Machine-learning estimates:

We ran ML-DFT (r2SCAN) on strontium zinc oxysulfide (SrZnOS) (Cmc21) (remark: without LO-TO splitting) and found that its maximum zone-center phonon frequency (no LO-TO splitting) is 576 cm-1. When Ni2As (nickel arsenide) (P4/nmm) is calculated with ML-DFT (r2SCAN) (remark: without LO-TO splitting), the maximum zone-center phonon frequency (no LO-TO splitting) is 280 cm-1. We ran ML-r2SCAN+rVV10 on Cs2NbI4Cl2 (I4/mmm) (remark: without LO-TO splitting) and found that its maximum zone-center phonon frequency (no LO-TO splitting) is 290 cm-1. We ran ML-DFT (r2SCAN) on AgInP2O7 (P21/c) (remark: without LO-TO splitting) and found that its maximum zone-center phonon frequency (no LO-TO splitting) is 1217 cm-1. When BaLu2O4 (barium lutetium oxide) (Pnma) is calculated with ML-r2SCANh (remark: without LO-TO splitting), the maximum zone-center phonon frequency (no LO-TO splitting) is 592 cm-1. When InGePS (P21) is calculated with ML-r2SCAN+rVV10 (remark: without LO-TO splitting), the maximum zone-center phonon frequency (no LO-TO splitting) is 379 cm-1. When Cs4UPa3Ag4Te12 (Fmm2) is calculated with ML-r2SCAN+rVV10 (remark: without LO-TO splitting), the maximum zone-center phonon frequency (no LO-TO splitting) is 170 cm-1. When Fe4OF7 (Cmc21) is calculated with ML-r2SCAN+U (remark: without LO-TO splitting), the maximum zone-center phonon frequency (no LO-TO splitting) is 661 cm-1. When SrNb2O6 (Pnma) is calculated with ML-r2SCANh (remark: without LO-TO splitting), the maximum zone-center phonon frequency (no LO-TO splitting) is 912 cm-1. When ordered MgSiAs1.5P0.5 (C2) is calculated with ML-DFT (r2SCAN) (remark: without LO-TO splitting), the maximum zone-center phonon frequency (no LO-TO splitting) is 440 cm-1. When CoV3(PO4)4 (P1) is calculated with ML-r2SCAN+U+rVV10 (remark: without LO-TO splitting), the maximum zone-center phonon frequency (no LO-TO splitting) is 1184 cm-1. When GaGeO3 (C2/m) is calculated with ML-hybrid DFT (HSE06) (remark: without LO-TO splitting), the maximum zone-center phonon frequency (no LO-TO splitting) is 828 cm-1. When SrPdGeO5 (P-6m2) is calculated with ML-DFT (r2SCAN) (remark: without LO-TO splitting), the maximum zone-center phonon frequency (no LO-TO splitting) is 740 cm-1. We ran ML-r2SCAN0 on Y3GaO6 (yttrium gallium oxide) (Cmc21) (remark: without LO-TO splitting) and found that its maximum zone-center phonon frequency (no LO-TO splitting) is 695 cm-1. When ordered ZnSe0.25S0.75 (I-42m) is calculated with ML-r2SCAN+rVV10 (remark: without LO-TO splitting), the maximum zone-center phonon frequency (no LO-TO splitting) is 317 cm-1. When LiTmS2 (lithium thulium sulfide) (R-3m) is calculated with ML-DFT (r2SCAN) (remark: without LO-TO splitting), the maximum zone-center phonon frequency (no LO-TO splitting) is 317 cm-1. When SrBa3IrO6 (strontium barium iridium oxide) (C2) is calculated with ML-DFT (r2SCAN) (remark: without LO-TO splitting), the maximum zone-center phonon frequency (no LO-TO splitting) is 577 cm-1. We ran ML-DFT (r2SCAN) on intermetallic Ta3V (P2221) (remark: without LO-TO splitting) and found that its maximum zone-center phonon frequency (no LO-TO splitting) is 259 cm-1. We ran ML-r2SCAN+U on Gd2TiO5 (P21/c) (remark: without LO-TO splitting) and found that its maximum zone-center phonon frequency (no LO-TO splitting) is 862 cm-1. We ran ML-r2SCAN+U on BaMnIrO6 (P312) (remark: without LO-TO splitting) and found that its maximum zone-center phonon frequency (no LO-TO splitting) is 701 cm-1. When Fe5O8 (iron oxide) (C2/m) is calculated with ML-r2SCAN+U (remark: without LO-TO splitting), the maximum zone-center phonon frequency (no LO-TO splitting) is 716 cm-1. We ran ML-r2SCAN+U+rVV10 on CoH2Br2 (C2/m) (remark: without LO-TO splitting) and found that its maximum zone-center phonon frequency (no LO-TO splitting) is 2431 cm-1. We ran ML-r2SCAN+rVV10 on Mg2CdSnOSe3 (Cm) (remark: without LO-TO splitting) and found that its maximum zone-center phonon frequency (no LO-TO splitting) is 502 cm-1. When Cs2AgH3 (cesium silver hydride) (C2/c) is calculated with ML-DFT (r2SCAN) (remark: without LO-TO splitting), the maximum zone-center phonon frequency (no LO-TO splitting) is 1474 cm-1. When Ca2Ta4Ag2Sn5Ru2 (I-42d) is calculated with ML-DFT (r2SCAN) (remark: without LO-TO splitting), the maximum zone-center phonon frequency (no LO-TO splitting) is 265 cm-1. When Sm7LuBi8O24 (samarium lutetium bismuth oxide) (P2/c) is calculated with ML-DFT (r2SCAN) (remark: without LO-TO splitting), the maximum zone-center phonon frequency (no LO-TO splitting) is 649 cm-1. We ran ML-r2SCAN+U on Ca3Ti2GeSb3O15 (P-1) (remark: without LO-TO splitting) and found that its maximum zone-center phonon frequency (no LO-TO splitting) is 788 cm-1. When lanthanum orthotellurate (La2TeO6) (P212121) is calculated with ML-DFT (r2SCAN) (remark: without LO-TO splitting), the maximum zone-center phonon frequency (no LO-TO splitting) is 725 cm-1. We ran ML-r2SCAN+U on Cs7CoMo8P7O36 (I4/mmm) (remark: without LO-TO splitting) and found that its maximum zone-center phonon frequency (no LO-TO splitting) is 1132 cm-1. When chromium(III) molybdate (Cr2Mo3O12) (R-3c) is calculated with ML-hybrid DFT (HSE06) (remark: without LO-TO splitting), the maximum zone-center phonon frequency (no LO-TO splitting) is 1031 cm-1. We ran ML-DFT (r2SCAN) on Cu2Mg7O9 (P-1) (remark: without LO-TO splitting) and found that its maximum zone-center phonon frequency (no LO-TO splitting) is 618 cm-1. When LiCrSnS4 (Imma) is calculated with ML-DFT (r2SCAN) (remark: without LO-TO splitting), the maximum zone-center phonon frequency (no LO-TO splitting) is 392 cm-1.